formula	method	remark	barrier height Φ_Bn [eV]
film of monoclinic Ni5Ge3 (100) on cubic Ge (100)	ML-r2SCAN+rVV10 with HSE06 band edges	this method failed a lab check	0.65
film of rutile IrO2 (110) on cubic InAs (110)	ML-r2SCAN+rVV10 with HSE06 band edges	this method failed a lab check	-0.23
film of monoclinic CuAl (001) on trigonal CaZn2As2 (0001), lattice match 3	ML-r2SCAN+rVV10 with HSE06 band edges	this method failed a lab check	0.87
film of ε-Cu15Si4 (100) on tetragonal InGaSb2 (001) [zincblende (100)]	ML-r2SCAN+rVV10 with HSE06 band edges	this method failed a lab check	0.09